# Estimates from a network trained on simulations (not first-principles results)

Calculations on Ba2In2Ga4Pd11 (P-4m2) with ML-r²SCAN yield an ωp of 3.77 eV.

With ML-r²SCAN, we obtain for YMn2Al (P4) an ωp of 1.58 eV.

Calculations on NbPd2Zn5 (Immm) with ML-r²SCAN yield an ωp of 4.54 eV.

With ML-r²SCAN, we obtain for Mg3Sc5 (Im-3m) an ωp of 2.43 eV.

With ML-r²SCAN, we obtain for La2Zn (I4/mmm) an ωp of 3.78 eV.

Calculations on CaLaNiPd (Amm2) with ML-r²SCAN yield an ωp of 3.76 eV.

Calculations on CaRh4Sb12 (Im-3) with ML-r²SCAN yield an ωp of 2.25 eV.

With ML-r²SCAN, we obtain for Ba10Sb2IrRh3 (C2/m) an ωp of 1.47 eV.

With ML-r2SCAN+rVV10, we obtain for Ru2Te3S (Pm) an ωp of 1.18 eV.

With ML-r²SCAN, we obtain for DyTl7 (Fm-3m) an ωp of 6.00 eV.

With ML-r²SCAN, we obtain for Sc3NiC (Cmcm) an ωp of 2.29 eV.

With ML-r²SCAN, we obtain for Ho4Mg7Pt2Au (P-3) an ωp of 3.16 eV.

Calculations on CrPd4Pt3 (Immm) with ML-r²SCAN yield an ωp of 4.14 eV.

Calculations on NbPdS3 (R-3) with ML-r2SCAN+rVV10 yield an ωp of 2.14 eV.

With ML-r²SCAN, we obtain for Mn2CoGa (F-43m) an ωp of 3.15 eV.

Calculations on CaPd2Pt2 (R-3m) with ML-r2SCAN+rVV10 yield an ωp of 3.80 eV.

With ML-r²SCAN, we obtain for GdY2Al9Cd2Ir3 (P4/nmm) an ωp of 3.48 eV.

Calculations on Fe2CuAl (I4/mmm) with ML-r²SCAN yield an ωp of 6.22 eV.

Calculations on DyCuZn (P63mc) with ML-r²SCAN yield an ωp of 4.29 eV.

Calculations on CsCuCrTe3 (P21/m) with ML-r2SCAN+rVV10 yield an ωp of 1.91 eV.

Calculations on Y4Sc3Ta3Tl2Ir6 (I-4m2) with ML-r²SCAN yield an ωp of 2.19 eV.

Calculations on MgHfIn (P63/mmc) with an ML model of the bands' velocities (r2SCAN, with PBEsol's spin-orbit correction) yield a r2SCAN plasma frequency of 3.45 eV.

With ML-r²SCAN, we obtain for CrPd12Pt3 (P4/mmm) an ωp of 4.83 eV.

With ML-r²SCAN, we obtain for Pd4AgTe (Cmcm) an ωp of 3.97 eV.